Output of a DFT surrogate for possibly hypothetical materials (not calculations).

At the ML-r2SCAN level, Ca4N3 in I-43d shows a bulk modulus of 74 GPa.

At the ML-r2SCAN level, triclinic LiZn12Cd3P43 in P-1 shows a bulk modulus of 72 GPa.

According to ML-r2SCAN+rVV10, triclinic BaCd6Hg4Se7S5 in P-1 has a bulk modulus of 44 GPa.

At the ML-r2SCAN level, orthorhombic Zr2ZnC in Cmcm shows a bulk modulus of 132 GPa.

According to ML-r2SCAN, cubic Ti3VTe3S3 in P-43m has a bulk modulus of 50 GPa.

According to ML-r2SCAN+rVV10, AgZnGaTe3 in R3 has a bulk modulus of 49 GPa.

At the ML-r2SCAN level, cubic HoRh in Pm-3m shows a bulk modulus of 126 GPa.

According to ML-r2SCAN, orthorhombic La4Ru3Ir in Pmmm has a bulk modulus of 98 GPa.

At the ML-r2SCAN level, tetragonal Sc4NiCu3 in P4/mmm shows a bulk modulus of 101 GPa.

At the ML-r2SCAN level, Ti2CoY3B3 in Fmmm shows a bulk modulus of 100 GPa.

At the ML-r2SCAN+rVV10 level, triclinic Ba8Mn4Ga6CuN3 in P1 shows a bulk modulus of 37 GPa.

At the ML-r2SCAN+rVV10 level, CaScSb in I4/mmm shows a bulk modulus of 54 GPa.